Within ML-r²SCAN, Au₂IrZn₂ [P4/mbm] is found to have a rigidity modulus of 44.9 GPa.